Values estimated by a neural network for materials that may not exist (not first-principles results):

formula  method  density [g/cm³]
Te24.6La5.3Sc5.3O64.9 glass  an ML model of a learned potential  4.79
amorphous Mg55Si30Y15 oxide  an ML model of a learned potential  3.28
AsSbSe glass (atomic ratio As:Sb:Se = 16:11:73)  an ML model of a learned potential  4.53
Si22.9La10.8Mg2.2O64.2 glass  an ML model of a learned potential  3.64
GeSbTe glass (atomic ratio Ge:Sb:Te = 13:24:63)  an ML model of a learned potential  5.85
Si21.7La7.1Al6.8O64.3 glass  an ML model of a learned potential  3.19
AlAsSbTeSe glass (atomic ratio Al:As:Sb:Te:Se = 16:23:15:42:4)  an ML model of a learned potential  5.17
amorphous Ge45Sb21Te34  an ML model of a learned potential  5.50
Mg21Sr16Si8.7O54.3 glass  an ML model of a learned potential  3.55
SbSe glass (atomic ratio Sb:Se = 38:62)  an ML model of a learned potential  5.18
La20.4Si15.8Ta2.3O48.6N12.9 glass  an ML model of a learned potential  5.24
Si27.5Sr5.7Al2.5O64.3 glass  an ML model of a learned potential  2.62
amorphous As7Sb3Te56Se34  an ML model of a learned potential  5.28
amorphous Ge86Ta14 oxide  an ML model of a learned potential  3.74
Ga21.2Sc11.2La7.6O60 glass  an ML model of a learned potential  4.66
SiSbTeSe glass (atomic ratio Si:Sb:Te:Se = 22:13:13:52)  an ML model of a learned potential  3.95